C2CoNb2 in No. 70 / ML-r2SCAN meta-GGA / shear modulus 135 GPa
MnRuSi2 in P4/mmm / ML-r2SCAN meta-GGA / shear modulus 117 GPa
Au18Be2Cu5Zr8 in No. 12 / ML-r2SCAN meta-GGA / shear modulus 50 GPa
GaNa3S3 in No. 14 / ML-r²SCAN+rVV10 / shear modulus 12.0 GPa
CuInO4Pb2 in No. 123 / ML-r2SCAN meta-GGA / shear modulus 26.7 GPa
As7B7CS32Sn in No. 1 / ML-r²SCAN+rVV10 / shear modulus 15.8 GPa
CaN2Th in No. 141 / ML-r2SCAN meta-GGA / shear modulus 74 GPa
Ag8Ca4Lu3Ni6 in No. 156 / ML-r2SCAN meta-GGA / shear modulus 29.0 GPa
AlCaSiZn2 in No. 119 / ML-r2SCAN meta-GGA / shear modulus 45.3 GPa
Bi2SbSc6 in No. 41 / ML-r2SCAN meta-GGA / shear modulus 41.8 GPa
BGa4Si3Zr9 in No. 87 / ML-r2SCAN meta-GGA / shear modulus 74 GPa
GeRh4Sc3 in No. 123 / ML-r2SCAN meta-GGA / shear modulus 48.8 GPa
FeLi11O28W7 in No. 8 / ML-r²SCAN+U / shear modulus 29.8 GPa
BiLa4S3 in No. 12 / ML-r2SCAN meta-GGA / shear modulus 38.1 GPa
C16H8Br2F4N2 in P-1 / ML-r²SCAN+rVV10 / shear modulus 5.3 GPa
BLa2NiPt6 in No. 166 / ML-r2SCAN meta-GGA / shear modulus 46.5 GPa